* Mg6Ni3O12Y2 (space group #164): ML-r2SCAN+U energy of formation -2.71 eV/atom
* Ge4O11PdSc2Si2 (space group #11): ML-r2SCAN+rVV10 energy of formation -2.38 eV/atom
* BGaO4Pb (space group #62): ML-r2SCAN energy of formation -2.06 eV/atom
* AgCo6Nb12 (space group #204): ML-r2SCAN energy of formation 0.02 eV/atom